ML-DFT-r2SCAN gives P in dilute solid solution in Hf (P63/mmc, #194) a ΔH_sol (elemental solute reference) of -0.81 eV.